DySc2Cr2InAu2O8 (P-1, No. 2) by ML-r²SCAN+rVV10 => compression modulus 154 GPa